Estimated by a model fitted to DFT

## cubic BN, interstitial Ni next to the H_i defect
surrogate HSE06 results
pair binding energy at total charge 0: 1.52 eV

## InGaZnO4 [P2/m], magnesium atom occupying a zinc site paired with substitutional phosphorus on the oxygen sublattice, an ordered alloy
estimated HSE06 results
remark: shallow levels aren't counted
+3/+1 thermodynamic level below the CBM: 1.55 eV

## C, C-site Mg with an adjacent C vacancy in the -4 charge state, diamond-cubic
estimated r2SCAN results
migration energy: 7.21 eV

## 4H-SiC, nearest-neighbor pair of a sodium interstitial and aluminum substituting for silicon
ML-HSE06 results
binding energy (positive if they attract) (Al_Si(-1) + Na_i(+1) → Al_Si–Na_i(0)): 0.63 eV

## α-quartz SiO2, C at a site normally held by O and one Na atom in place of a host Si atom side by side
surrogate HSE06 results
binding energy (positive if they attract) (C_O(0) + Na_Si(-3) → C_O–Na_Si(-3)): 0.22 eV

## HfZrO4 [Pc], substitutional Mn on the Zr sublattice beside Cd substituting for Zr, an ordered alloy
estimated HSE06 results
binding energy of the -1 complex: 0.58 eV

## diamond-cubic Ge [Fd-3m], Pt on Ge's site next to Sn on Ge's site
ML-estimated HSE06 results
defect-pair binding energy for Pt_Ge(0) + Sn_Ge(0) → Pt_Ge–Sn_Ge(0): 0.18 eV

## monoclinic HfO2 [P21/c], 1NN complex of an empty O lattice site with an interstitial Li atom
surrogate HSE06 results
remark: shallow levels aren't counted
thermodynamic 0/-1 level above the valence band: 5.16 eV

## wurtzite ZnO [P63mc], nearest-neighbor pair of a Mn_i interstitial and a Be_i interstitial
estimated HSE06 results
remark: shallow levels aren't counted
transition level above valence band (+5/+4): 0.01 eV

## corundum (Al2O3), nearest-neighbor pair of F in place of one O atom and Be replacing an Al atom
ML-estimated HSE06 results
binding energy evaluated at the conduction band's bottom: 0.14 eV

## baddeleyite (ZrO2), nearest-neighbor pair of substitutional Ni on the Zr sublattice and In in place of one Zr atom
ML-estimated HSE06 results
charge-conserving binding energy for In_Zr(-1) + Ni_Zr(0) → In_Zr–Ni_Zr(-1): 0.25 eV

## Si3N4, -1 state of Bi interstitial, β-phase
surrogate r2SCAN results
migration enthalpy: 0.28 eV

## MgO [Fm-3m], Lu_Mg substitutional defect in the first coordination shell of the Cr interstitial
ML-estimated HSE06 results
remark: shallow levels aren't counted
ε(0/-1) referenced to the valence band edge: 6.35 eV

## bixbyite In2O3, complex of substitutional B on the In sublattice and Ti at an In site
ML-HSE06 results
remark: shallow levels aren't counted
transition level above valence band (+2/+1): 0.48 eV

## rutile TiO2, Zr_i, q = +2
ML-predicted HSE06 results
migration barrier: 1.66 eV

## hafnon, HfSiO4, +3 state of P(O) diffusing via V(O)
surrogate r2SCAN results
hopping barrier for long-range diffusion: 2.48 eV

## bixbyite Y2O3, W_Y substitutional defect and a single Ga atom replacing Y on neighbouring sites
ML-estimated HSE06 results
remark: shallow levels aren't counted
+3/+2 ionization level above the VBM: 2.43 eV

## α-SnO [P4/nmm], sulfur replacing an oxygen atom beside niobium on the tin site
ML-predicted HSE06 results
association energy for Nb_Sn(+1) + S_O(0) → Nb_Sn–S_O(+1): 0.03 eV

## Si [Fd-3m], Ti interstitial in charge state -1, diamond-cubic
ML-predicted r2SCAN results
energy barrier for diffusion (excluding formation): 1.79 eV

## wurtzite GaN, Cd substituting for Ga paired with a Fe interstitial
ML-estimated HSE06 results
remark: shallow levels aren't counted
thermodynamic 0/-1 level above the valence band: 3.18 eV

## sphalerite ZnSe, Cl_i interstitial paired with a Mn interstitial
estimated HSE06 results
remark: shallow levels aren't counted
ε(+1/0) referenced to the valence band edge: 0.94 eV

## orthorhombic Si2N2O, complex of arsenic at an oxygen site and fluorine on the oxygen site
surrogate HSE06 results
equilibrium binding energy at the conduction band's bottom: -0.01 eV

## GaAs [F-43m], 0 state of W_Ga with a neighbouring V_Ga, zinc-blende
estimated r2SCAN results
migration energy: 2.2 eV